Output of a DFT surrogate for known or invented materials.

Calculations on Cu2O(111)/monoclinic Ga2O3(100) with ML-r2SCAN+rVV10 (remark: this method failed a lab check) yield a work of separation per unit area of 1.13 J/m2. Calculations on P63/mmc Ti(0001) on P63/mmc ZrNi3(10-11) with ML-r2SCAN+rVV10 (remark: this method failed a lab check) yield a work of separation per unit area of 5.01 J/m2. Calculations on P63/mmc Ti2AlC(0001) on P42/mnm SnO2(110) with ML-r2SCAN+rVV10 (remark: this method failed a lab check) yield a work of separation per unit area of 4.55 J/m2. Calculations on RuO2(100)/ScPt3(110) with ML-r2SCAN+rVV10 (remark: this method failed a lab check) yield a work of separation per unit area of 2.72 J/m2.